ML estimates for known or invented materials (not first-principles results):

Crystal & Space group & System & Method & Result \\
\hline
hexagonal In$_3$Pd$_2$Y$_3$ & P$\bar{6}$2m, #189 & (11$\bar{2}$1)-oriented surface & ML-BEEF-vdW, on RPBE's structures & BEEF-vdW-computed energy of adsorption for CO -1.17 eV \\
TaNiP8 & P-31c & (30-31) surface & ML-r2SCAN meta-GGA & H adsorption energy (r2SCAN) -0.35 eV \\